ML-r2SCAN predicts that the (010) facet of SrYSi2 in Amm2 has a r²SCAN ΔE_ads(N) of -1.20 eV.

an ML model of the study of adsorption in HSE06+D4 (starting from r²SCAN's structures) predicts that the (11-20) surface of BiSbTeSe2 in R3m has an O adsorption energy (HSE06+D4) of 1.45 eV.

an ML model of the study of adsorption in HSE06 (starting from r²SCAN's structures) gives the (100) surface of Sb2TeS2 in C2/m an energy of fluorine adsorption with the Heyd–Scuseria–Ernzerhof (HSE06) functional of 0.90 eV.

ML-r2SCAN predicts that the (0001) facet of Hf2Al3N4 in P63/mmc has a *CH3 adsorption energy ΔE from r2SCAN of -0.57 eV.